Estimated by a model fitted to DFT

## orthorhombic CdP$_2$(100)/cubic CaO(100) interface
ML-r²SCAN+rVV10 results
work of separation: 0.56 J/m²

## tetragonal ZrSiS(001)/cubic Mo$_3$Si(100) interface
ML-r²SCAN+rVV10 results
work of separation: 1.98 J/m²

## Pnnm Pd2B(101) on P31c Si3N4(10-10)
ML-r²SCAN+rVV10 results
remark: this method failed a lab check: work of separation
work of separation: 2.15 J/m²

## orthorhombic TiGe$_2$(111)/orthorhombic HfSi$_2$(021) interface
ML-r²SCAN+rVV10 results
work of separation: 1.93 J/m²

## orthorhombic CrB(021)/cubic Al(100) interface
ML-r²SCAN+rVV10 results
work of separation: 4.55 J/m²

## hexagonal Zr(0001)/monoclinic Pt$_3$Si(10$\bar{1}$) interface
ML-r²SCAN+rVV10 results
work of separation: 4.95 J/m²

## hexagonal MgB$_2$(10$\bar{1}$1)/tetragonal AlInAs$_2$(001) [zincblende (100)] interface
ML-r²SCAN+rVV10 results
remark: this method failed a lab check: work of separation
work of separation: 1.19 J/m²

## hexagonal NbSe$_2$(0001)/cubic ZrW$_2$(111) interface
ML-r²SCAN+rVV10 results
work of separation: 2.74 J/m²

## cubic BaZrO$_3$(110)/monoclinic HfO$_2$(11$\bar{1}$) interface
ML-r²SCAN+rVV10 results
work of separation: 2.1 J/m²

## cubic TbMg(100)/monoclinic TaSb$_2$(001) interface
ML-r²SCAN+rVV10 results
work of separation: 2.97 J/m²

## P-3m1 PtS2(0001) on Pnma GdGaO3(110)
ML-r²SCAN+rVV10 results
work of separation: 0.58 J/m²

## cubic CdS(110)/cubic VFeSb(110) interface
ML-r²SCAN+rVV10 results
work of separation: 1.92 J/m²

## P63/mmc TiSe(10-10) on Fm-3m NbN(100)
ML-r²SCAN+rVV10 results
work of separation: 0.97 J/m²

## P42/mnm IrO2(100) on Pm-3m Na3OCl(110)
ML-r²SCAN+rVV10 results
remark: this method failed a lab check: work of separation
work of separation: 1.31 J/m²

## orthorhombic Ir$_2$Si(010)/cubic TiW(110) [bcc (110)] interface
ML-r²SCAN+rVV10 results
work of separation: 6.12 J/m²

## hexagonal Nb$_4$AlC$_3$(0001)/monoclinic ZnSiO$_3$(100) interface
ML-r²SCAN+rVV10 results
remark: this method failed a lab check: work of separation
work of separation: 2.42 J/m²

## tetragonal Mo$_2$N(001)/tetragonal CoPt(001) interface
ML-r²SCAN+rVV10 results
work of separation: 3.66 J/m²

## P4/mmm PdHg(101) on P63/mmc TiSe(10-10)
ML-r²SCAN+rVV10 results
work of separation: 1.11 J/m²

## Pm-3m Sc3InN(100) on Pm-3m TiIr3(100)
ML-r²SCAN+rVV10 results
work of separation: 4.68 J/m²

## tetragonal TiAl(101)/orthorhombic LaRh(010) interface
ML-r²SCAN+rVV10 results
work of separation: 2.22 J/m²

## cubic GaSb(100)/trigonal SrMg$_2$N$_2$(0001) interface
ML-r²SCAN+rVV10 results
work of separation: 1.05 J/m²

## cubic HoRh(100)/hexagonal YCo$_5$(0001) interface
ML-r²SCAN+rVV10 results
work of separation: 4.26 J/m²

## orthorhombic CaNb$_2$O$_6$(010)/tetragonal RbAlF$_4$(001) interface
ML-r²SCAN+rVV10 results
work of separation: 0.19 J/m²

## tetragonal Nb$_4$N$_5$(100)/hexagonal CoSn(10$\bar{1}$0) interface
ML-r²SCAN+rVV10 results
work of separation: 2.04 J/m²

## hexagonal Hf(0001)/cubic Cu$_3$VSe$_4$(110) interface
ML-r²SCAN+rVV10 results
remark: this method failed a lab check: work of separation
work of separation: 2.18 J/m²

## Fm-3m Pb(111) on Pbcn Rh2S3(100)
ML-r²SCAN+rVV10 results
remark: this method failed a lab check: work of separation
work of separation: 1.31 J/m²

## cubic Nb$_3$Sn(100)/hexagonal Ta$_2$AlC(0001) interface
ML-r²SCAN+rVV10 results
work of separation: 4.47 J/m²

## R-3m As(0001) on P63/mmc WS2(0001)
ML-r²SCAN+rVV10 results
remark: this method failed a lab check: work of separation
work of separation: 0.32 J/m²

## cubic BAs(110)/orthorhombic MgSiN$_2$(100) interface
ML-r²SCAN+rVV10 results
work of separation: 2.12 J/m²

## P6222 NbGe2(10-10) on Pm-3m NbRh3(110)
ML-r²SCAN+rVV10 results
work of separation: 4.67 J/m²

## MoC(10$\bar{1}$1)–Ba(110) interface
ML-r²SCAN+rVV10 results
remark: this method has passed no lab check, and failed one on pairs that react
work of separation: 1.75 J/m²

## cubic Co(100)/orthorhombic Sr$_2$SnS$_4$(010) interface
ML-r²SCAN+rVV10 results
remark: this method failed a lab check: work of separation
work of separation: 1.36 J/m²